# Properties predicted by machine learning for materials that may not exist (not calculations)

* Ba5Nb6 (Cmmm), neutral V_{Ba} defect, Ba-rich: ML-r²SCAN E_f 1.20 eV
* SrPdSi (P2_1/c), neutral V_{Pd} defect, Pd-rich: ML-r²SCAN E_f 2.37 eV
* Er2InSi3 (P6_3/mmc), neutral V_{Si} defect, Si-rich: ML-r²SCAN E_f 0.37 eV
* As5S8 (C2/m), neutral V_{As} defect, As-rich: ML-r²SCAN E_f 0.82 eV
* Pb2VSe3 (P-3m1), neutral Vac_{Se} defect, Se-rich: ML-r2SCAN+U E_f 2.53 eV
* Mn3BeN (Pm-3m), neutral V_{Be} defect, Be-rich: ML-r²SCAN E_f 1.34 eV
* LiTa3Tl6Ag2S12 (P-4m2), neutral V_{S} defect, S-rich: ML-r2SCAN+rVV10 E_f 2.66 eV
* Y4As2S3 (P-3m1), neutral V_{Y} defect, Y-rich: ML-r2SCAN+rVV10 E_f 7.21 eV
* Ag2NbO3 (Pma2), neutral O vacancy, O-rich: ML-r²SCAN E_f 4.12 eV
* BaSr2SbN (P4/mmm), neutral Sb vacancy, Sb-rich: ML-r2SCAN+rVV10 E_f 3.94 eV
* RbLiHfSe3 (Cmcm), neutral V_{Rb} defect, Rb-rich: ML-r²SCAN E_f 3.37 eV
* La3Mn4Ge4N3 (I4/mmm), neutral V_{N} defect, N-rich: ML-r²SCAN E_f 2.12 eV
* Ta4Ni4B11 (Cm), neutral B vacancy, B-rich: ML-r²SCAN E_f 0.07 eV
* ZrNb3Co2C2 (P3m1), neutral Nb vacancy, Nb-rich: ML-r²SCAN E_f 3.40 eV
* Ti4Ga2O (I4/mmm), neutral Ga vacancy, Ga-rich: ML-r²SCAN E_f 3.00 eV
* CaBi2SiO6 (Cc), neutral V_{O} defect, O-rich: ML-r²SCAN E_f 3.92 eV
* ordered Zn0.8Cd0.2Se (I-4m2), neutral V_{Cd} defect, Cd-rich: ML-r²SCAN E_f 3.41 eV
* Zr2AlN (R-3m), neutral V_{N} defect, N-rich: ML-r²SCAN E_f 4.36 eV
* Sr2PbGeO5 (P2_1), neutral V_{O} defect, O-rich: ML-r²SCAN E_f 3.75 eV
* Ga4Si6Te2Rh3 (C2/m), neutral V_{Si} defect, Si-rich: ML-r²SCAN E_f 1.19 eV
* ScPt2In2 (P-3m1), neutral Pt vacancy, Pt-rich: ML-r²SCAN E_f 1.89 eV
* BaHf4N6 (Cmcm), neutral V_{Ba} defect, Ba-rich: ML-r²SCAN E_f 4.32 eV
* GaSi3 (P3m1), neutral V_{Ga} defect, Ga-rich: ML-r²SCAN E_f 1.74 eV
* Sr3ScBiTe3Se3 (Cmcm), neutral V_{Bi} defect, Bi-rich: ML-r2SCAN+rVV10 E_f 2.31 eV
* NaCo2IrO6 (Fm-3m), neutral V_{O} defect, O-rich: ML-r²SCAN E_f 2.32 eV
* Mg3SnSeS3 (P2_1), neutral V_{Se} defect, Se-rich: ML-r²SCAN E_f 3.53 eV
* BaMnSbF (P4/nmm), neutral V_{F} defect, F-rich: ML-r²SCAN E_f 6.40 eV
* ordered Zn0.75Cd0.25Te (P-43m), neutral V_{Te} defect, Te-rich: ML-r2SCAN+rVV10 E_f 3.09 eV
* RbNaZnP2O7 (P2_1/c), neutral V_{O} defect, O-rich: ML-r²SCAN E_f 4.34 eV
* HfAlC (P4/nmm), neutral V_{Al} defect, Al-rich: ML-r²SCAN E_f 1.46 eV
* FeSnSbO6 (P4_2nm), neutral V_{O} defect, O-rich: ML-r2SCAN+U E_f 3.93 eV
* LaZn2Al2 (P4/nmm), neutral V_{Al} defect, Al-rich: ML-r²SCAN E_f 1.71 eV